ML estimates for possibly hypothetical materials:

When amorphous C86H14 at 2.841 g/cm³ is calculated with ML-r²SCAN+rVV10 (remark: a learned potential made the glass), the per-atom formation energy is 0.51 eV per atom.
When Sb27S44Ta29 glass is calculated with ML-r²SCAN+rVV10 (remark: a learned potential made the glass), the per-atom formation energy is -0.56 eV per atom.
When 64.9SiO2–22.3B2O3–12.8Al2O3 glass (mol%) is calculated with ML-r²SCAN+rVV10 (remark: a learned potential made the glass), the per-atom formation energy is -2.85 eV per atom.
We ran ML-r²SCAN+rVV10 on 50TiO2–45.8GeO2–4.2Na2O glass (mol%) (remark: a learned potential made the glass) and found that its per-atom formation energy is -2.52 eV per atom.
When Sb27Se50Nb23 glass is calculated with ML-r²SCAN+rVV10 (remark: a learned potential made the glass), the per-atom formation energy is -0.46 eV per atom.
When amorphous Mg97Si3 oxide is calculated with ML-r²SCAN+rVV10 (remark: a learned potential made the glass), the per-atom formation energy is -2.82 eV per atom.
When glassy W78C22 (density 1.972 g/cm³) is calculated with ML-r²SCAN+rVV10 (remark: a learned potential made the glass), the per-atom formation energy is 0.43 eV per atom.
We ran ML-r²SCAN+rVV10 on 88.7Y2O3–5.7GeO2–5.7HfO2 glass (mol%) (remark: a learned potential made the glass) and found that its per-atom formation energy is -3.74 eV per atom.
When amorphous Hf55Mg32Si13 oxide is calculated with ML-r²SCAN+rVV10 (remark: a learned potential made the glass), the per-atom formation energy is -3.43 eV per atom.
We ran ML-r²SCAN+rVV10 on amorphous Mg32Sn5Te63 (remark: a learned potential made the glass) and found that its per-atom formation energy is -0.52 eV per atom.
When Sb23Se47S30 glass is calculated with ML-r²SCAN+rVV10 (remark: a learned potential made the glass), the per-atom formation energy is -0.04 eV per atom.
We ran ML-DFT (r2SCAN) on glassy Ta91Ni9 (remark: a learned potential made the glass) and found that its per-atom formation energy is 0.13 eV per atom.
We ran ML-r²SCAN+rVV10 on 46Ta2O5–29La2O3–25Nb2O5 glass (mol%) (remark: a learned potential made the glass) and found that its per-atom formation energy is -3.23 eV per atom.
When 40.7Al2O3–37GeO2–7.4B2O3–14.8SiO2 glass (mol%) is calculated with ML-r²SCAN+rVV10 (remark: a learned potential made the glass), the per-atom formation energy is -2.68 eV per atom.
When amorphous Te62Nb32P6 oxide is calculated with ML-r²SCAN+rVV10 (remark: a learned potential made the glass), the per-atom formation energy is -1.78 eV per atom.
When 74.2SiO2–23.3La2O3–2.5Al2O3 glass (mol%) is calculated with ML-r²SCAN+rVV10 (remark: a learned potential made the glass), the per-atom formation energy is -3.32 eV per atom.